Estimates, from a fitted model

Columns: ML-estimated formation enthalpy [eV/atom]; ML-estimated Debye θ [kelvins]; ML-estimated atomic volume [Å³]; ML-estimated elastic modulus [GPa]
CFe is 0.08, 650, 8.36, 300
CaB<sub>4</sub>O<sub>6</sub>Cl<sub>2</sub> is -2.63, 470, 13.38, 78
MoNa<sub>3</sub>N<sub>3</sub> is -0.47, 390, 15.25, 68
K<sub>3</sub>C<sub>60</sub> is 0.02, 760, 9.39, 210
VNS is -0.83, 440, 14.19, 120
NiH<sub>2</sub> is 0.01, 590, 5.85, 160
Ti<sub>6</sub>Cl<sub>13</sub> is -1.80, 230, 22.0, 37
Ca3Bi2O6 is -2.34, 290, 16.00, 80
Ag6GeSeO8 is -0.68, 240, 14.34, 56
CoLi<sub>4</sub>Gd is -0.02, 230, 20.9, 26
Pd<sub>2</sub>Cu is -0.08, 290, 13.85, 130
CeSi<sub>3</sub> is -0.54, 410, 18.33, 150
Cr<sub>0.85</sub>Fe<sub>0.15</sub>Br<sub>3</sub> is -0.96, 160, 27.1, 26
S<sub>6</sub>Si<sub>2</sub>W is -0.71, 240, 22.0, 43
Pb<sub>3</sub>Fe is 0.15, 140, 24.4, 52
Pb<sub>1.8</sub>Sn<sub>1.2</sub>O<sub>4</sub> is -1.54, 290, 15.29, 110